Surrogate-model predictions

* quartz-type GeO2, Sb on Ge's site next to W on Ge's site: estimated HSE06 stabilization energy of the pair in Sb_Ge(+1) + W_Ge(+1) → Sb_Ge–W_Ge(+2) -0.48 eV
* HfSiO4 (I41/amd), P_Si substitutional defect in the first coordination shell of substitutional Na on the Hf site: ML-predicted HSE06 binding energy (positive if they attract) (Na_Hf(-3) + P_Si(+1) → Na_Hf–P_Si(-2)) 1.29 eV
* Si2N2O (Cmc21), Ca on Si's site next to a vacancy of Si: ML-predicted HSE06 complex binding energy with E_F at the valence band's top 2.7 eV
* m-HfO2, Li_Hf-Lu_Hf complex: ML-HSE06 binding energy (positive if they attract) (Fermi level at mid-gap) -0.5 eV